Learned estimates of DFT results.

formula, space group, case, method, remark, result
β-Al1.25Ga0.75O3/β-Al1.5Ga0.5O3 on β-Al0.5Ga1.5O3(−201), -, -, an ML model of a dielectric-dependent hybrid+SOC, this method failed a lab check, E_c(β-Al1.5Ga0.5O3) - E_c(β-Al1.25Ga0.75O3) 0.18 eV
β-AlGaO3/β-Al0.25In0.5Ga1.25O3 heterojunction (substrate: β-Ga2O3(001)), -, -, an ML model of a dielectric-dependent hybrid+SOC, this method failed a lab check, E_c(β-Al0.25In0.5Ga1.25O3) - E_c(β-AlGaO3) -1.09 eV
BaCoSb, Cmce, -, ML-hybrid DFT (HSE06), -, predicted bandgap energy 0.00 eV
YNb3Fe8, P3m1, (10-10) surface, ML-DFT (r2SCAN), -, ΔE_ads(CO) at the r²SCAN level -2.85 eV
AgMoO3, R-3c, -, ML-DFT (r2SCAN), -, electron-phonon resistivity at 300 K 20.6 uOhm cm
cubic europium titanate, -, -, ML-DFT (r2SCAN), -, heat of formation -3.46 eV atom⁻¹
KTa0.5Nb0.5O3/Ba0.5Sr0.5Zr0.75Sn0.25O3 heterojunction (substrate: PbSnO3(001)), -, -, an ML model of a dielectric-dependent hybrid+SOC, this method failed a lab check, E_c(Ba0.5Sr0.5Zr0.75Sn0.25O3) - E_c(KTa0.5Nb0.5O3) 2.39 eV
"Na(110)/PbSe(110) interface, fit 2", -, -, ML-r²SCAN+rVV10 with HSE06 band edges, this method failed a lab check, Schottky barrier to the conduction band -0.56 eV
amorphous Ge0.68La0.32OxNy (N/(N+O) = 0.34), -, -, ML-hybrid DFT (HSE06), a learned potential made the glass, predicted gap with tail states 3.78 eV
In0.5Ga0.5P0.875Sb0.125/Zn0.125Cd0.875S0.25Se0.75 heterojunction (substrate: Zn0.25Mg0.75Se(110)), -, -, ML-HSE06+SOC, this method failed a lab check, E_c(Zn0.125Cd0.875S0.25Se0.75) - E_c(In0.5Ga0.5P0.875Sb0.125) -0.26 eV
Ca6In15Sn15Ge2Pt2, P-1, -, ML-DFT (r2SCAN), -, heat of formation -0.29 eV atom⁻¹
amorphous Al21Ni12W67, -, -, ML-DFT (r2SCAN), a learned potential made the glass; the modulus is about 15% above a fully relaxed glass's, Young's modulus of elasticity 201 GPa